In place of calculations or measurements, all entries below give a machine-learned model's estimate of what the named method would yield. Some random noise has been added.

In this work, the segregation energy (final minus initial energy as the dopant leaves the semiconductor interior for the best interface site) for interstitial Au at the interface between HfNi2Si2 and Si(001) (remark: an idealized interface) at the estimated r2SCAN level is -2.3 eV.
With estimated HSE06, the neutral-state binding energy for a defect pair in SrTiO3 (I4/mcm) with one Mo atom in an interstitial position next to Au occupying one Ti site is 6.8 eV.
In the estimated HSE06 description of the Ga2BiV cluster in Si, the total neutral-cluster binding energy is about 5.10 eV.
Next is one Ag atom in an interstitial position and the Ag-on-Ge substitution on neighbouring sites in SiGe, ordered as zinc blende (the real alloy is random), where estimated HSE06 puts the pair binding strength (energy by which the neutral pair lies below its separate neutral constituents) at 1.67 eV.
In estimated r2SCAN+rVV10, the film-substrate work of separation (including relaxation, with the impurity remaining on the surface where it is more stable) associated with W(110) on TiSi-ended Mn5Si3-type Ti5Si3(10-11) with H at 8.2 atoms per nm² trapped beneath the film (remark: this method has passed no lab check, and failed one on pairs that react) is 3.4 J/m².
The estimated HSE06 value of the neutral-pair binding energy (positive when the pair is more stable than its separate neutral parts) for a vacancy left by a missing As atom paired with the Re_Ga substitutional defect at nearest-neighbour distance in InGaAs2 is 0.05 eV.
For reference, the estimated r2SCAN+rVV10 relaxed separation work for the In(101)/MoSi-ended Mo3Si(001) (A15 structure) interface with 10.9 B atoms per square nanometre (remark: this method has passed no lab check, and failed one on pairs that react) is about 1.20 J/m².
Entry for Sb substituting for S immediately neighbouring Br occupying one S site in MoS2 (P63/mmc): estimated HSE06 binding energy (neutral pair relative to its separate neutral parts, positive if bound) = 1.1 eV.
According to estimated HSE06, the binding energy (neutral pair relative to its separate neutral parts, positive if bound) for bulk 2H-WSe2 containing substitutional In on the W site and a single Co atom replacing W as nearest neighbours equals about 0.5 eV.
Next is a single vanadium interstitial in the interfacial region of AuAl2/Si(001) (remark: an idealized interface), where estimated r2SCAN puts the segregation energy per dopant atom at -2.5 eV.
The short answer is that the estimated HSE06 total binding energy for a dopant-vacancy complex of composition SnSeV in Si (remark: all defects neutral) is 4.3 eV.
For the Co interstitial bound to a cluster of one In substituted next to a vacancy in Ge (Fd-3m), estimated HSE06 gives the interstitial trapping energy (energy before capture minus energy after, neutral charge states throughout) as about 3.0 eV.
For the segregation energy (energy change on moving the dopant from inside the semiconductor to its most stable interface site) of P on the Si sublattice at the junction of Ta and Si(110) (remark: an idealized interface), estimated r2SCAN yields -1.1 eV.
The value we adopt for the estimated HSE06 overall binding energy of a complex of one vacancy and one Si and two Mg on adjoining lattice sites in germanium (remark: all defects neutral) is 3.0 eV.
The short answer is that the estimated HSE06 pair dissociation energy (energy needed to split the neutral pair into isolated neutral defects) for the C interstitial and one S atom in an interstitial position on neighbouring sites in SiGe, ordered as zinc blende (the real alloy is random) is 2.0 eV.
For the pair binding energy (neutral charge states, negative if unbound) of Mg substituting for Ge and Al at an interstitial site side by side in germanium, estimated HSE06 yields 2.1 eV.
